{"compound": "Ir3FePd2Sb4", "space_group": "No. 194", "method": "ML-DFT-r2SCAN", "absorption of a small sphere in water (400 to 700 nm) [μm²/μm³]": 16}
{"compound": "BaIr2Sb2", "space_group": "P-3m1", "method": "ML-DFT-r2SCAN", "absorption of a small sphere in water (400 to 700 nm) [μm²/μm³]": 20}
{"compound": "Sc6TlS4", "space_group": "No. 63", "method": "ML-DFT-r2SCAN", "absorption of a small sphere in water (400 to 700 nm) [μm²/μm³]": 31}
{"compound": "Zr3Pt3ZnPd2", "space_group": "Amm2", "method": "ML-DFT-r2SCAN", "absorption of a small sphere in water (400 to 700 nm) [μm²/μm³]": 12}
{"compound": "Ca2Pd4In5", "space_group": "Fmmm", "method": "ML-DFT-r2SCAN", "absorption of a small sphere in water (400 to 700 nm) [μm²/μm³]": 25}
{"compound": "BaPd2Cu", "space_group": "I4/mmm", "method": "ML-DFT-r2SCAN", "absorption of a small sphere in water (400 to 700 nm) [μm²/μm³]": 17}
{"compound": "GaInAgLa2", "space_group": "No. 123", "method": "ML-DFT-r2SCAN", "absorption of a small sphere in water (400 to 700 nm) [μm²/μm³]": 21}
{"compound": "Zr3O", "space_group": "No. 194", "method": "ML-DFT-r2SCAN", "absorption of a small sphere in water (400 to 700 nm) [μm²/μm³]": 13}
{"compound": "Ta5Hf3C", "space_group": "P63/mcm", "method": "ML-DFT-r2SCAN", "absorption of a small sphere in water (400 to 700 nm) [μm²/μm³]": 13}
{"compound": "RhTa6Ge", "space_group": "No. 200", "method": "ML-DFT-r2SCAN", "absorption of a small sphere in water (400 to 700 nm) [μm²/μm³]": 11}
{"compound": "Cu4Ca3S4", "space_group": "No. 71", "method": "ML-DFT-r2SCAN", "absorption of a small sphere in water (400 to 700 nm) [μm²/μm³]": 8.9}
{"compound": "Zr3Ge2Ir10Au", "space_group": "No. 143", "method": "ML-DFT-r2SCAN", "absorption of a small sphere in water (400 to 700 nm) [μm²/μm³]": 9}